Estimated by a model fitted to DFT

According to ML-estimated HSE06, a Sc_Hf substitution paired with titanium substituting for zirconium in HfZrO4 (Pc) (an ordered alloy) (remark: shallow levels aren't counted) has a 0/-1 ionization level above the VBM of 0.76 eV. According to surrogate HSE06, K substituting for Al paired with interstitial H in wurtzite AlN (remark: shallow levels aren't counted) has a -1/-3 level relative to the VBM of 4.85 eV. According to ML-hybrid DFT (HSE06), Pd on Si's site next to vanadium (V, which isn't a vacancy) on Si's site in 4H-SiC (P63mc) (remark: shallow levels aren't counted) has a (−2/−3) triple acceptor level above the valence band of 2.99 eV. At the ML-HSE06 level, the 1NN complex of one Te atom in place of a host O atom with a vacancy left by a missing Y atom in bixbyite Y2O3 (remark: shallow levels aren't counted) shows a transition level above valence band (-1/-3) of 3.25 eV.